To the reader: each result here is what a machine-learned model estimates the named functional would give, not a calculation or measurement. Some random noise has been added.

Method: ML-estimated HSE06; property: pair binding energy; structure: one O atom in an interstitial position and interstitial Au on neighbouring sites in bixbyite Sc2O3 (remark: all defects neutral); value: 1.85 eV.
The ML-estimated HSE06 functional places the defect-pair binding energy (all species neutral, positive for attraction) for the Na-on-Ge substitution in the first coordination shell of a single Cl interstitial in rutile GeO2 at about 3.5 eV.
[ML-estimated HSE06] The pair dissociation energy (energy needed to split the neutral pair into isolated neutral defects) for one Te atom in place of a host Se atom and the Zr adatom in adjacent positions in the monolayer WSe2 lattice is about 0.03 eV.
In the case of Zn(0001) bonded to HfSi(111) (FeB structure) with 3.1 atoms/nm² of O in between (remark: not checked against measurements), the relaxed separation work from ML-estimated r2SCAN is about 0.92 J/m2.
For Mg on a host lattice site with the Na_i defect as its nearest neighbour in germanium, we find the ML-estimated HSE06 defect binding energy (pair and separate parts all uncharged, positive means bound) to be 1.6 eV.
Q: What is the ML-estimated r2SCAN film-substrate work of separation (including relaxation, with the impurity remaining on the surface where it is more stable) for AgMg(110) bonded to Si-ended Ti3SiC2(0001) (312 MAX structure) with N at 13.4 atoms per nm² in between (remark: not checked against measurements)? A: 0.8 J/m2.
[ML-estimated HSE06] The neutral complex binding energy for the As_S substitutional defect and the N interstitial on neighbouring sites in MoS2 (P63/mmc) is 1.7 eV.
When C on the Ge sublattice in the first coordination shell of vanadium at a site normally held by Ge in SiGe, ordered as zinc blende (the real alloy is random) is treated with ML-estimated HSE06, the binding energy (cost of moving the two defects far apart, all species neutral) is 0.6 eV.
If ML-estimated HSE06 is used for a complex of the Br-on-F substitution and a vacancy on the Ca sublattice at nearest-neighbour separation in fluorite CaF2, the resulting pair binding energy (neutral charge states, negative if unbound) is 2.57 eV.
The relaxed work of separation (impurity left on the energetically preferred surface) that ML-estimated r2SCAN assigns to an interface holding a sheet density of 1.4e15 P atoms per cm² between Ni(111) and zircon-type ZrSiO4(101) (remark: not checked against measurements) is 0.0 J/m².
Evaluating the pairwise binding energy for Ge on the Hf sublattice and one Au atom in place of a host Zr atom side by side in HfZrO4 (Pc) (remark: all defects neutral) with ML-estimated HSE06 gives about 0.45 eV.
We report the ML-estimated r2SCAN bulk-to-interface transfer energy (dopant energy at the best interface site minus that in the semiconductor) for Pt at an interstitial site placed at the Re-on-SiGe(001) interface (remark: an idealized interface) as -2.9 eV.
